Approximate values from a learned model for possibly hypothetical materials:

According to ML-r²SCAN, BaRe$_{4}$Si$_{4}$ in No. 47 has a plasmonic quality −ε1/ε2 at 633 nm of 0.01.